Machine-learning estimates, not calculations

alpha-Al2O3 in R-3c, Br on O's site next to Mg on Al's site by estimated HSE06 (remark: shallow levels aren't counted) => Ec − ε(2-/0) 0.2 eV
monoclinic zirconium dioxide in P2_1/c, (Sr_Zr–Be_i) defect complex by ML-predicted HSE06 (remark: shallow levels aren't counted) => Ec − ε(2-/0) 0.54 eV
silicon, (Co_i–Li_i) defect complex by surrogate HSE06 (remark: shallow levels aren't counted) => Ec − ε(+/2+) 0.46 eV
m-hafnia, (Y_Hf–O_i) defect complex by estimated HSE06 (remark: shallow levels aren't counted) => Ec − ε(0/+) 4.49 eV
ordered Hf0.5Zr0.5O2 in Pc, (Ba_Hf–F_O) defect complex, atomically ordered alloy by surrogate HSE06 (remark: shallow levels aren't counted) => Ec − ε(+/2+) 4.97 eV
aluminum nitride, (Sn_Al–Zn_Al) defect complex by ML-estimated HSE06 (remark: shallow levels aren't counted) => Ec − ε(2-/0) 0.63 eV